Surrogate-model predictions

| compound | symmetry | system | theory | result |
|---|---|---|---|---|
| alpha-Al2O3 | R-3c | complex of Ga replacing an Al atom and Sn replacing an Al atom | estimated HSE06 | pair binding energy (Ga_Al(0) + Sn_Al(+1) → Ga_Al–Sn_Al(+1)) 0.03 eV |
| hexagonal La2O3 | P-3m1 | Cl_O substitutional defect in the first coordination shell of the Hf-on-La substitution | ML-estimated HSE06 | stabilization energy of the pair in Cl_O(+1) + Hf_La(-1) → Cl_O–Hf_La(0) 0.78 eV |